Machine-learning estimates

We ran ML-r2SCAN on Lu2ZnO4 (C2/m) and found that its ε(0) is 16.1.
We ran ML-r2SCAN with HSE06 band edges on GaN(000-1) covered by Y3Ge5 (remark: this method failed a lab check) and found that its electron injection barrier is 0.50 eV.
We ran ML-r2SCAN on LaCoN3 (#2) and found that its heat of formation is -0.54 eV atom⁻¹.
When amorphous 82.9ZrO2–13.5HfO2–3.6Al2O3 (mol%) is calculated with ML-r2SCAN+rVV10 (remark: a learned potential made the glass), the mass density is 5.93 g/cm3.
We ran ML-r2SCAN+rVV10 with HSE06 band edges on SrV2O6(100) [Pnma]/SrZnO2(101) [Pnma] and found that its valence band discontinuity ΔEv (positive if higher in the film) is -2.91 eV.
We ran ML-r2SCAN on Lu3Ru2WO12 (#36) and found that its estimated bandgap is 0.22 eV.
When Sc2ZrFe (#44) is calculated with ML-r2SCAN, the plasma frequency ωp is 2.87 eV.
When the (001) surface of ScAl2N3 (Imm2) is calculated with ML-r2SCAN, the E_vac − E_VBM is 4.56 eV.